# Surrogate-model predictions for materials that may not exist (not simulated directly)

ML-r2SCAN shifted to the HSE06 gap run on Li2MnO3(PO4) [Cm] finished: refractive index extrapolated to infinite wavelength = 1.92
ML-r2SCAN shifted to the HSE06 gap run on Ba3Gd2MoO9 [Immm] finished: refractive index extrapolated to infinite wavelength = 2.11
ML-r2SCAN+rVV10 shifted to the HSE06 gap run on ordered Cs2K0.5Na0.5LaAs2 [Pna21] finished: refractive index extrapolated to infinite wavelength = 2.55
ML-r2SCAN shifted to the HSE06 gap+SOC run on Sr2BeUO6 [P21/c] finished: refractive index extrapolated to infinite wavelength = 1.94
ML-r2SCAN shifted to the HSE06 gap run on Ac3Al5S12 [Ia-3d] finished: refractive index extrapolated to infinite wavelength = 2.31
ML-r2SCAN shifted to the HSE06 gap run on Sr2ZnMoO6 [I4/m] finished: refractive index extrapolated to infinite wavelength = 2.21
ML-r2SCAN+rVV10 shifted to the HSE06 gap run on Si19H12N2O2 [C2221] finished: refractive index extrapolated to infinite wavelength = 2.43
ML-r2SCAN+rVV10 shifted to the HSE06 gap run on PtGe2Te2S2 [C2/m] finished: refractive index extrapolated to infinite wavelength = 4.00